Properties predicted by machine learning for materials that may not exist.

Calculations on YCd2 (P6/mmm) with ML-DFT (r2SCAN) yield a bulk modulus −V(∂P/∂V) of 59 GPa.

Calculations on YPt2Ge3 (P6/mmm) with ML-DFT (r2SCAN) yield a bulk modulus −V(∂P/∂V) of 130 GPa.

With ML-DFT (r2SCAN), we obtain for Sr2TiSnO6 (Fm-3m) a bulk modulus −V(∂P/∂V) of 180 GPa.

Calculations on Ca4Al3Si4Ni4Pd (Cm) with ML-DFT (r2SCAN) yield a bulk modulus −V(∂P/∂V) of 78 GPa.

With ML-DFT (r2SCAN), we obtain for In4Ga5Cu15 (Pm) a bulk modulus −V(∂P/∂V) of 111 GPa.

With ML-DFT (r2SCAN), we obtain for Y2AlZnIn2 (Cm) a bulk modulus −V(∂P/∂V) of 70 GPa.

Calculations on Ca8La4Ta3Ti6 (R-3m) with ML-DFT (r2SCAN) yield a bulk modulus −V(∂P/∂V) of 34 GPa.

Calculations on Mg2Cu2Te3S (R-3m) with ML-DFT (r2SCAN) yield a bulk modulus −V(∂P/∂V) of 53 GPa.